Machine-learning estimates for real and hypothetical materials.

Compound; Symmetry; Method; Isochoric specific heat at 298 K [J/(g K)]
CdCaO2; P3m1; ML-r2SCAN; 0.459
In6SiSn3Se11; C2, no. 5; ML-r2SCAN+rVV10; 0.256
Th2Mo2C3; C2/m, no. 12; ML-r2SCAN; 0.207
MgSi(CaO3)2; R-3; ML-r2SCAN; 0.809
Zn2SiS2; P3m1, no. 156; ML-r2SCAN; 0.494
CuScSe2; C2/m, no. 12; ML-r2SCAN; 0.356
TiPAsO6; P4_2nm, no. 102; ML-r2SCAN+U; 0.618
SrEuMnO4; I4mm; ML-r2SCAN+U; 0.405
KZnF3; Pm-3m; ML-r2SCAN; 0.698
SrCa(CO3)2; P321; ML-r2SCAN; 0.657
Y2WO6; P2_12_12_1, no. 19; ML-r2SCAN; 0.373
rock-salt RaO; -; ML-r2SCAN; 0.202
NbO(TaO4); P4/n, no. 85; ML-r2SCAN; 0.365
CrNbO4; I4_1md, no. 109; ML-r2SCAN+U; 0.529
CaAgInI6; P4_2nm, no. 102; ML-r2SCAN; 0.216
Sr6MgHf(BO3)6; R-3, no. 148; ML-r2SCAN; 0.495